ZrH deposited on Ge (100) by ML-r²SCAN with HSE06 band edges (remark: this method failed a lab check) -> φ<sub>Bn</sub> 0.47 eV
orthorhombic CaPdP<sub>2</sub> in Cmcm by ML-r²SCAN -> mean linear CTE at 300 K 14.0 10⁻⁶/K
amorphous Sn34Ga29Si27Ge10 oxide by ML-r²SCAN+rVV10 (remark: a learned potential made the glass) -> volumetric mass density 4.72 g/cc
orthorhombic Mg<sub>2</sub>Co<sub>2</sub>Sn<sub>3</sub>WAu<sub>12</sub> in Imma by ML-r²SCAN -> plasma energy 3.42 eV
melt-quenched amorphous W<sub>19.6</sub>Hf<sub>5.4</sub>Lu<sub>2.2</sub>O<sub>72.8</sub> by ML-r²SCAN with HSE06's shift (remark: a learned potential made the glass; this method failed a lab check) -> estimated Tauc optical gap 4.16 eV
monoclinic CsLuGeSe<sub>3</sub>(10-2) surface in P2<sub>1</sub>/m by ML-r²SCAN+D4 -> VBM depth below vacuum 3.78 eV
KNbO3/AgNbO3 on NdGaO3(001) by an ML model of a dielectric-dependent hybrid+SOC (remark: this method failed a lab check) -> conduction band lineup (AgNbO<sub>3</sub> measured from KNbO<sub>3</sub>) 0.08 eV
Cr<sub>3</sub>Ge deposited on AlGaSb<sub>2</sub> (001) by ML-r²SCAN -> interface energy 1.68 J m⁻²
monoclinic Gd<sub>12</sub>ScTa<sub>3</sub>O<sub>28</sub> in C2/m by ML-HSE -> estimated electronic band gap 1.73 eV
R32 Ni<sub>3</sub>Se<sub>2</sub> (10-11)/P-4m2 InGaP<sub>2</sub> (112) [zincblende (110)] junction, fit 4 by ML-r²SCAN+rVV10 (remark: this method failed a lab check) -> ideal work of separation 0.84 J m⁻²
hexagonal Ru in P6<sub>3</sub>/mmc, dilute Zn impurity by ML-r²SCAN -> enthalpy of solution from the pure element 0.47 eV
Ag7CuAl8Se8S8 in P1 by ML-r²SCAN -> r2SCAN electronic dielectric constant 5.83
trigonal MnCo<sub>6</sub>Al in P-3m1 by ML-r²SCAN -> K<sub>0</sub> 177 GPa
P-62m NaO (10-10)/P4<sub>2</sub>/ncm AuBr (001) junction by ML-r²SCAN+rVV10 (remark: this method failed a lab check) -> ideal work of separation 0.39 J m⁻²
monoclinic KLi<sub>2</sub>MoF<sub>6</sub> in C2 by ML-r²SCAN+U -> enthalpy of formation -3.01 eV/atom
triclinic Cr<sub>4</sub>Hg<sub>5</sub>SO<sub>18</sub> in P1 by ML-HSEsol -> total (electronic + ionic) dielectric constant 9.3
GaAs<sub>0.6875</sub>P<sub>0.1875</sub>Sb<sub>0.125</sub>/Ga<sub>0.625</sub>In<sub>0.375</sub>As heterojunction, (001) orientation, at the in-plane lattice constant of GaAs by ML-HSE06+SOC (remark: this method failed a lab check) -> conduction band lineup (In<sub>0.375</sub>Ga<sub>0.625</sub>As measured from GaAs<sub>0.6875</sub>P<sub>0.1875</sub>Sb<sub>0.125</sub>) -0.41 eV
cubic Sr<sub>9</sub>Cd<sub>2</sub>Ag<sub>38</sub> in F-43m by ML-r²SCAN -> shear elastic modulus 21.8 GPa
a-HfSiO<sub>4</sub>/crystalline Os interface by ML-r²SCAN (remark: a learned potential made the glass; this method failed a lab check) -> effective work function 4.95 eV
monoclinic Hf<sub>2</sub>FeSi<sub>2</sub>(20-1) surface in C2/m by an ML model of the study of adsorption in HSE06 (starting from r²SCAN's structures) -> HSE06 adsorption energy of F -2.10 eV
tetragonal MgEr<sub>4</sub>P<sub>5</sub> in I4/m by ML-GGA-PBEsol -> electron-phonon resistivity at 300 K 26.4 μΩ·cm
cubic Mg<sub>6</sub>ZrO<sub>8</sub>(211) surface in Fm-3m by ML-r²SCAN -> surface energy σ 1.69 J m⁻²
scheelite-type LuAsO<sub>4</sub>(001) surface, from the bulk band edges by ML-HSE -> VBM depth below vacuum 8.94 eV
In0.5Ga0.5As/MgS0.4375Se0.1875Te0.375 on InP(001) by ML-HSE06+SOC (remark: this method failed a lab check) -> valence band lineup (In<sub>0.5</sub>Ga<sub>0.5</sub>As measured from MgS<sub>0.4375</sub>Se<sub>0.1875</sub>Te<sub>0.375</sub>) 0.96 eV
Pnma GeS (100)/Fm-3m CdF<sub>2</sub> (110) junction by ML-r²SCAN+rVV10 (remark: this method failed a lab check) -> ideal work of separation 0.53 J m⁻²
GdB<sub>6</sub> deposited on InP (100) by ML-r²SCAN with HSE06 band edges (remark: this method failed a lab check; 4f levels left out) -> φ<sub>Bn</sub> 0.09 eV
Ir(001) on Ga2O3(01−12) (corundum structure) by ML-r²SCAN+rVV10 with HSE06 band edges -> φ<sub>Bn</sub> 1.60 eV
cubic Fr<sub>2</sub>GeW<sub>3</sub>O<sub>12</sub>(100) surface in P4<sub>3</sub>32 by ML-r²SCAN -> VBM depth below vacuum 6.49 eV
monoclinic SrSc<sub>2</sub>Te<sub>4</sub> in C2/m, temperature: 300 by ML-r²SCAN -> r2SCAN-BTE orientationally averaged lattice thermal conductivity at 300 K in the isotopically pure limit 2.48 W m⁻¹ K⁻¹
stack with a mixed oxide of tellurium (75%) and samarium (25%) between amorphous SiO<sub>2</sub> and amorphous HfO<sub>2</sub> by ML-r²SCAN (remark: a learned potential made the glass; this method failed a lab check; the HfO2 is largely crystalline) -> Vth change -0.700 V
melt-quenched amorphous GeSbTeSe (atomic ratio Ge:Sb:Te:Se = 13:8:23:56) by ML-HSE (remark: a learned potential made the glass) -> estimated E<sub>g</sub> (without band tails) 1.77 eV
melt-quenched amorphous Ga<sub>14.6</sub>Ti<sub>12.7</sub>In<sub>10.1</sub>O<sub>62.5</sub> by ML-r²SCAN+rVV10 (remark: a learned potential made the glass) -> formation energy -2.44 eV/atom